Estimated by a model fitted to DFT

When L12 NbIr3(111)/CsCl-type ThTe(110) is calculated with ML-predicted r2SCAN+rVV10, the work of separation is 3.09 J/m².
We ran ML-predicted r2SCAN+rVV10 on rock-salt HgPo(110)/rock-salt NaI(100) (remark: this method failed a lab check: work of separation) and found that its work of separation is 0.25 J/m².
We ran ML-predicted r2SCAN+rVV10 on body-centered tetragonal In(101)/rhombohedral BaTiF6(01-12) (remark: this method failed a lab check: work of separation) and found that its work of separation is 0.31 J/m².
When rhombohedral MgAl2Se4(0001)/monoclinic YNbO4(22-1) is calculated with ML-predicted r2SCAN+rVV10, the work of separation is 0.36 J/m².
When rhombohedral NiS(10-11)/hexagonal Ba4Ta2O9(10-12) is calculated with ML-predicted r2SCAN+rVV10 (remark: this method failed a lab check: work of separation), the work of separation is 0.76 J/m².
When cubic Si(110)/cubic CsPbCl3(100) is calculated with ML-predicted r2SCAN+rVV10, the work of separation is 0.83 J/m².
We ran ML-predicted r2SCAN+rVV10 on orthorhombic Pd2B(010)/cubic InP(100) (remark: this method failed a lab check: work of separation) and found that its work of separation is 1.74 J/m².
When the Co(0001)–MoSi-terminated Mo3Si(001) interface is calculated with ML-predicted r2SCAN+rVV10 (remark: this method has passed no lab check, and failed one on pairs that react), the work of separation is 4.48 J/m².